Learned estimates of DFT results for possibly hypothetical materials

Ag₁₀Ge₃S₁₁ [P1̄], S diffusing interstitially, ion charge: 2, path: the easiest
functional: ML-r2SCAN+rVV10 on a learned potential's paths
migration barrier: 0.57 eV

Al₈Co₅Ni₄Ir₁₂ [P6₃/mmc], Co diffusing interstitially, path: the easiest
functional: ML-r2SCAN on a learned potential's paths
migration barrier: 0.78 eV

Sr₂TiO₄ (strontium orthotitanate) [P2₁/c], vacancy-mediated Sr self-diffusion, ion charge: 2, path: the easiest
functional: ML-HSE06 on a learned potential's paths
migration barrier: 1.60 eV

Na₂La₂B₂TeO₁₀ [P2₁/c], vacancy-mediated Na self-diffusion, ion charge: 1, path: the easiest
functional: ML-r2SCAN on a learned potential's paths
migration barrier: 0.65 eV

SrGe₄O₉ [P321], vacancy-mediated Sr self-diffusion, ion charge: 2, path: the easiest
functional: ML-HSE06 on a learned potential's paths
migration barrier: 1.47 eV

Gd₃BiO₆ [R3̄], Gd diffusing interstitially, ion charge: 3, path: the easiest
functional: ML-r2SCAN on a learned potential's paths
migration barrier: 1.52 eV

Bi [Pmna], Bi migration by the vacancy mechanism, path: the easiest
functional: ML-r2SCAN+rVV10 on a learned potential's paths
migration barrier: 0.15 eV

BeSe (beryllium selenide) [P6₃mc], vacancy-mediated Be self-diffusion, ion charge: 2, path: the easiest
functional: ML-r2SCAN+rVV10 on a learned potential's paths
migration barrier: 1.48 eV

Ta4CN [C2/m], N migration by the vacancy mechanism, path: the easiest
functional: ML-r2SCAN on a learned potential's paths
migration barrier: 3.21 eV

SnNi₃ [Pm3̄m], vacancy-mediated Ni self-diffusion, path: the easiest
functional: ML-r2SCAN on a learned potential's paths
migration barrier: 1.26 eV

GaTaO4 [Pbcn], Ga migration by the vacancy mechanism, charge: 3, path: the easiest
functional: ML-r2SCAN on a learned potential's paths
migration barrier: 1.90 eV

CaLaGa₈ [P4/mmm], Ga diffusing interstitially, path: the easiest
functional: ML-r2SCAN on a learned potential's paths
migration barrier: 0.28 eV

TiZrO₄ [C2], vacancy-mediated O self-diffusion, ion charge: -2, path: the easiest
functional: ML-r2SCAN on a learned potential's paths
migration barrier: 0.61 eV

wurtzite nickel monoxide, vacancy-mediated O self-diffusion, ion charge: -2, path: the easiest
functional: ML-r2SCAN on a learned potential's paths
migration barrier: 1.83 eV

InVO₄ (indium vanadate) [I4₁/amd], vacancy-mediated In self-diffusion, ion charge: 3, path: the easiest
functional: ML-r2SCAN on a learned potential's paths
migration barrier: 2.06 eV

MgTe (magnesium telluride) [P6₃mc], vacancy-mediated Mg self-diffusion, ion charge: 2, path: the easiest
functional: ML-r2SCAN+rVV10 on a learned potential's paths
migration barrier: 0.69 eV

Y₄SrW₃O₁₂ [P1̄], vacancy-mediated O self-diffusion, path: the easiest
functional: ML-r2SCAN on a learned potential's paths
migration barrier: 1.06 eV

CoAuO3 [Pbcm], Co migration by the vacancy mechanism, charge: 3, path: the easiest
functional: ML-r2SCAN on a learned potential's paths
migration barrier: 2.11 eV

SrZrO₃ (strontium zirconium oxide) [C2/c], vacancy-mediated O self-diffusion, ion charge: -2, path: the easiest
functional: ML-HSE06 on a learned potential's paths
migration barrier: 0.53 eV

Nd₂Sc₇In₇Se₃S₁₄ [P1̄], Sc diffusing interstitially, ion charge: 2, path: the easiest
functional: ML-HSE06 on a learned potential's paths
migration barrier: 1.54 eV

Mg₂V₂O₇ (magnesium pyrovanadate) [C2/m], vacancy-mediated Mg self-diffusion, ion charge: 2, path: the easiest
functional: ML-HSE06 on a learned potential's paths
migration barrier: 1.01 eV

Ti₂GeSi₃ [C222₁], Si diffusing interstitially, path: the easiest
functional: ML-r2SCAN on a learned potential's paths
migration barrier: 0.25 eV

Mo₅As₄ [I4/m], Mo diffusing interstitially, path: the easiest
functional: ML-r2SCAN on a learned potential's paths
migration barrier: 0.70 eV

CdIn₂Te₄ (cadmium indium telluride) [I4̄], Cd diffusing interstitially, ion charge: 2, path: the easiest
functional: ML-r2SCAN+rVV10 on a learned potential's paths
migration barrier: 0.79 eV

Ga₁₁Si₅ [Pm3̄m], vacancy-mediated Ga self-diffusion, path: the easiest
functional: ML-r2SCAN on a learned potential's paths
migration barrier: 0.37 eV

Na₂Cu(NO₃)₄ [P2₁/c], vacancy-mediated Na self-diffusion, ion charge: 1, path: the easiest
functional: ML-r2SCAN on a learned potential's paths
migration barrier: 0.54 eV

Ba5Al5Si [P-6m2], Si migration by the vacancy mechanism, path: the easiest
functional: ML-r2SCAN on a learned potential's paths
migration barrier: 1.88 eV

MgP4 [P21/c], Mg migration by the vacancy mechanism, charge: 2, path: the easiest
functional: ML-r2SCAN on a learned potential's paths
migration barrier: 1.83 eV

K₂Ag₂GeS₄ [Fddd], vacancy-mediated Ag self-diffusion, ion charge: 1, path: the easiest
functional: ML-HSE06 on a learned potential's paths
migration barrier: 0.79 eV

SrMn₂O(SO₄)₂ [C2], vacancy-mediated Sr self-diffusion, ion charge: 2, path: the easiest
functional: ML-HSE06 on a learned potential's paths
migration barrier: 2.18 eV

MgAlBO₄ [P2₁], vacancy-mediated O self-diffusion, ion charge: -2, path: the easiest
functional: ML-HSE06 on a learned potential's paths
migration barrier: 1.00 eV

Be₂OSe [I4̄2d], Be diffusing interstitially, ion charge: 2, path: the easiest
functional: ML-HSE06 on a learned potential's paths
migration barrier: 0.48 eV